ML-r2SCAN gives Al₄Ti₂Sr₃ (C2/m) a shear modulus of 27.5 GPa.
ML-r2SCAN predicts that GaZnPS (R3m) has a shear modulus of 46.7 GPa.
ML-r²SCAN+rVV10 predicts that SrNb2 (P21/m) has a shear modulus of 18.4 GPa.
ML-r2SCAN predicts that Y₁₅Si₉C (P6₃mc) has a shear modulus of 50 GPa.